# Values estimated by a neural network for real and hypothetical materials

Within an ML model of the study of adsorption in HSE06 (starting from r2SCAN's structures), the (10-1) facet of monoclinic Hf5TiSn6 (space group C2/m, monoclinic) is found to have an adsorption energy of H by HSE06 of -0.34 eV. amorphous Ga0.66Zn0.34O1.33 was studied in ML-r2SCAN+rVV10 (remark: a learned potential made the glass), where its density equals 5.27 g/cm³. Within ML-DFT (r2SCAN), the (110) surface of Sr3Cu2O5 (space group Immm) is found to have a surface energy of 0.98 J/m2. Within ML-DFT (r2SCAN), MgScV2Te4 (space group R3m) is found to have a formation energy of -0.88 eV/atom.